Estimated by a model fitted to DFT

formula & space group & case & method & remark & transition level for +1/-1 relative to the VBM [eV] \\
\hline
HfO2 & Pca21 & F on O's site next to Si on O's site & ML-predicted HSE06 & shallow levels aren't counted & 3.21 \\